Estimated by a model fitted to DFT

1. α-quartz SiO<sub>2</sub> [P3<sub>2</sub>21], Al<sub>Si</sub>-Li<sub>i</sub>: ML-estimated DFT-HSE06 binding energy E<sub>b</sub> for Al<sub>Si</sub>′ + Li<sub>i</sub>′ ⇌ (Al<sub>Si</sub>-Li<sub>i</sub>)′′ (energy cost of separating the pair) -0.27 eV
2. α-quartz GeO2 [P3121], F on O's site next to Sn on Ge's site: ML-estimated DFT-HSE06 binding energy E<sub>b</sub> for Fermi level at the host's own trapped hole's level (energy cost of separating the pair) 0.16 eV
3. monoclinic ZrO<sub>2</sub>, V<sub>Zr</sub>-V<sub>Zr</sub>: ML-DFT-HSE06 binding energy E<sub>b</sub> for neutral pair from neutral constituents (energy cost of separating the pair) 1.06 eV
4. monoclinic HfO2 [P21/c], interstitial N next to interstitial vanadium (V, which isn't a vacancy): ML-estimated DFT-HSE06 binding energy E<sub>b</sub> for N<sub>i</sub><sup>••</sup> + vanadium<sub>i</sub><sup>•••</sup> ⇌ (N<sub>i</sub>-vanadium<sub>i</sub>)<sup>•••••</sup> (energy cost of separating the pair) -1.08 eV